MnMo2F12 (P-1) by ML-DFT-HSE06 → ε_∞ 2.47
SbGeS3 (R-3), (10-11) surface, from the bulk band edges by ML-r2SCAN+rVV10 → ionization energy 5.23 eV
LiAgGe2Cl6 (Pa-3), (100) surface by ML-DFT-r2SCAN → ionization energy 7.20 eV
glassy Se0.39As0.31Bi0.3 by ML-DFT-r2SCAN (remark: a learned potential made the glass) → static dielectric constant 24.6
Si1−xGex (x = 0.875)/In0.625Ga0.375As0.5P0.5 heterojunction grown on In0.125Ga0.875As(110) by ML-HSE06 with spin–orbit coupling (remark: this method failed a lab check) → conduction band lineup (In0.625Ga0.375As0.5P0.5 measured from Si0.125Ge0.875) -0.01 eV
amorphous Si56Mg32Sc12 oxynitride with 35% N by ML-DFT-HSE06 (remark: a learned potential made the glass) → predicted band gap E_g including band-tail states 4.22 eV
SrF2 (Pnma), neutral F vacancy, F-rich by ML-DFT-r2SCAN → formation enthalpy 6.92 eV
Co3B2 (Pnnm), neutral vacant B site (Va_B), B-rich limit by ML-DFT-r2SCAN → formation enthalpy 0.97 eV
CdAt (P-3m1), vacant At site (Va_At) by ML-DFT-HSE06 (remark: further charges may be stable) → (1-/0) CTL above the VBM 1.27 eV
Fm-3m Au(110)/I4/mmm Sm2O2Te(102) stack, lattice match 3 by ML-r2SCAN+rVV10 (remark: this method failed a lab check) → work per unit area to separate the interface into two free surfaces 1.23 J m⁻²
Sc2AgTl (Fm-3m), (110) surface by ML-RPBE → adsorption energy of atomic oxygen at the GGA-RPBE level -2.78 eV
NdRhF6 (R-3) by ML-DFT-r2SCAN → modulus of rigidity 17.0 GPa
SrGa2SeS3 (Fddd), (111) surface by ML-DFT-r2SCAN → ionization energy 5.85 eV
Eu2NiBi5 (I4mm) by ML-r2SCAN+rVV10 → predicted energy band gap 0.00 eV
KAg2SbS3 (P-1) by ML-DFT-r2SCAN → effective mass of holes 1.47 m₀
MnCu7Ge2Si2 (P2/c), (210) surface by ML-DFT-r2SCAN → surface energy γ 1.07 J m⁻²
AgYS2 (Pnma) by ML-DFT-r2SCAN → ε_∞ 6.47
Mg2SSe (Pbcn) by ML-r2SCAN+rVV10 → effective mass of holes 1.18 m₀
MgHgW2O6 (C2/c), (010) surface by ML-DFT-r2SCAN → ionization energy 5.56 eV
W22N23 (Cmmm), (021) surface by ML-DFT-r2SCAN → work function 4.82 eV
Bi6Se8S (R-3) by ML-DFT-HSE06 → predicted energy band gap 1.16 eV
Tc2O2Cl3 (C2/c) by ML-DFT-r2SCAN (remark: without LO-TO splitting) → ω_max(Γ) 744 cm-1
Ru4Ir3O14 (Cmce), (001) surface by ML-DFT-r2SCAN → surface energy γ 1.65 J m⁻²
amorphous In30B30Se40 by ML-r2SCAN with HSE06's shift (remark: a learned potential made the glass; this method failed a lab check) → predicted Tauc optical gap 1.18 eV